Surrogate-model predictions

When a film of Sr(111) on CuAl2-structured Ta2B(101) is calculated with ML-predicted r²SCAN+rVV10 (remark: this method has passed no lab check, and failed one on pairs that react), the interfacial cleavage energy is 2.11 J m-2.

When a PdSb2(110) (Pa-3)/BiAlO3(11-20) (R3c) stack is calculated with ML-predicted r²SCAN+rVV10 (remark: this method failed a lab check: work of separation), the work of separation (WoS) is 1.05 J m-2.

When an YSi2(103) (I4_1/amd)/BaO2(001) (I4/mmm) stack is calculated with ML-predicted r²SCAN+rVV10 (remark: this method failed a lab check: work of separation), the work of separation (WoS) is 1.51 J m-2.

We ran ML-predicted r²SCAN+rVV10 on a TaN(10-10) (P-62m)/InGaO3(0001) (P6_3/mmc) stack (remark: this method failed a lab check: work of separation) and found that its work of separation (WoS) is 2.67 J m-2.

When a Ni2Ge(100) (Pnma)/Ni2Si(001) (Pnma) stack is calculated with ML-predicted r²SCAN+rVV10, the work of separation (WoS) is 3.63 J m-2.

When I4/mcm Mo5Si3(101) on P-6m2 LiPd(0001) is calculated with ML-predicted r²SCAN+rVV10, the work of separation (WoS) is 3.51 J m-2.

When a W2C(010) (Pbcn)/BaO2(110) (I4/mmm) stack is calculated with ML-predicted r²SCAN+rVV10 (remark: this method failed a lab check: work of separation), the work of separation (WoS) is 3.04 J m-2.

When a ZrH2(101) (I4/mmm)/PdGe(011) (Pnma) stack is calculated with ML-predicted r²SCAN+rVV10, the work of separation (WoS) is 2.21 J m-2.

When a Cd(10-10) (P6_3/mmc)/ThTe(110) (Pm-3m) stack is calculated with ML-predicted r²SCAN+rVV10, the work of separation (WoS) is 1.31 J m-2.

We ran ML-predicted r²SCAN+rVV10 on an YRh2(110) (Fd-3m)/GaF3(01-12) (R-3c) stack (remark: this method failed a lab check: work of separation) and found that its work of separation (WoS) is 1.95 J m-2.

We ran ML-predicted r²SCAN+rVV10 on a MgGeN2(100) (Pna2_1)/GaN(10-10) (P6_3mc) stack and found that its work of separation (WoS) is 4.04 J m-2.

We ran ML-predicted r²SCAN+rVV10 on CuPd(110) on LiAlO2(100) (γ-LiAlO2 structure) (remark: this method failed a lab check: a work of adhesion's change between two substrates) and found that its interfacial cleavage energy is 0.76 J m-2.